These calculated values have been blurred a little, so none is exact

wurtzite GaN (space group P63mc), Be on Ga's site next to Fe on Ga's site by approximate HSE06 → energy of the -1/-2 transition below the conduction band bottom -0.27 eV